Learned estimates of DFT results for materials that may not exist:

Q: What does ML-r²SCAN+rVV10 give for the Na (110)–N-ended antiperovskite-type Ti3AlN (001) interface (remark: this method failed a lab check)?
A: The work of separation W_sep is 0.98 J/m^2.